- Sr2MoO3F4 in Cc, T/K = 300: ML-DFT (r2SCAN) lattice thermal conductivity κ_pure of isotopically pure material 1.24 W/m-K
- a-Si0.6Ba0.4O1.6/4H-SiC gate stack: ML-r2SCAN with hybrid band edges (remark: a learned potential made the glass; this method failed a lab check) electron barrier height 1.75 eV
- amorphous S0.47Se0.38Ge0.15: ML-r2SCAN+D3 (remark: a learned potential made the glass) energy of formation per atom -0.05 eV/atom
- Sc6MnCu3Ru5Pt in P-1, (001) surface: ML-RPBE RPBE adsorption energy of H -0.71 eV
- Al6TeO12 in R-3: ML-DFT (r2SCAN) ε∞ 3.38
- Li4Mn2TiSnO8 in P2_1/c: ML-r2SCAN+U estimated band gap 2.14 eV
- SrMn2PtTe6 in C2/m: ML-DFT (r2SCAN) estimated band gap 0.00 eV
- SnGeSe2 in Cm: ML-DFT (r2SCAN) estimated band gap 0.36 eV
- lanthanum dicarbide/silicon(110) Schottky contact: ML-DFT (r2SCAN) interface energy E_int 0.25 J m-2
- GaAs0.875P0.125–GaAs0.875Sb0.125 heterointerface on a (001) InAs0.5P0.5 substrate: ML-HSE06+SOC (remark: this method failed a lab check) CBO (second layer relative to the first layer) -0.06 eV
- zirconium monotelluride (10-11) [P-6m2]/molybdenum ditelluride (0001) [P6_3/mmc] interface: ML-r2SCAN+rVV10 (remark: this method failed a lab check) work of separation 1.00 J m-2
- Al(111) on Hf-ended SrHfO3(010) (orthorhombic perovskite structure): ML-r2SCAN+rVV10 with HSE06 band edges Schottky barrier height for electrons 1.73 eV